Crystal & Symmetry & Functional & Electron effective mass [m_0] \\
\hline
Te7H9Ta2NaO6 & P-1 & ML-r2SCAN+rVV10 & 0.87 \\
orthorhombic ZnSnS$_{2}$ & Pmn2$_{1}$ & ML-r²SCAN & 0.41 \\
triclinic C$_{5}$H$_{10}$Br$_{3}$MoO$_{2}$ & P$\bar{1}$ & ML-r2SCAN+rVV10 & 13.1 \\
cubic Ca$_{4}$PoTeAs$_{2}$Se$_{2}$ & P$\bar{4}$3n & ML-r2SCAN+rVV10 & 0.52 \\